orthorhombic Na₃Np₂O₁₇SeSn₆ (#59) was studied in ML-HSE06, where its electronic contribution to the dielectric constant equals 3.88.
Within ML-HSE06, triclinic Fe₅MgO₉ (#2) is found to have an electronic contribution to the dielectric constant of 6.17.
trigonal As₂Be₂Sr (#164) was studied in ML-r2SCAN, where its electronic contribution to the dielectric constant equals 9.2.
Within ML-HSE06, orthorhombic AgCs₂NbS₄ (#70) is found to have an electronic contribution to the dielectric constant of 3.78.
BaBiO2Br (Cmcm) was studied in ML-HSE06, where its electronic contribution to the dielectric constant equals 3.90.
La6MoO12 (R-3) was studied in ML-HSE06, where its electronic contribution to the dielectric constant equals 4.30.
triclinic S₉Sc₂Tl₉Y (#2) was studied in ML-r2SCAN, where its electronic dielectric permittivity ε_el (r2SCAN meta-GGA) equals 8.5.
Within ML-HSE06, rhombohedral ClOYb (#166) is found to have an electronic contribution to the dielectric constant of 3.39.
trigonal Al₃CrO₆ (#163) was studied in ML-HSE06, where its electronic contribution to the dielectric constant equals 3.54.
Within ML-r2SCAN, monoclinic AmI₃Ni (#12) is found to have an electronic dielectric permittivity ε_el (r2SCAN meta-GGA) of 6.31.
Mg3NiO4 (P-3) was studied in ML-HSE06, where its electronic contribution to the dielectric constant equals 3.38.
Within ML-HSE06, trigonal MoNaO₆Te (#163) is found to have an electronic contribution to the dielectric constant of 3.86.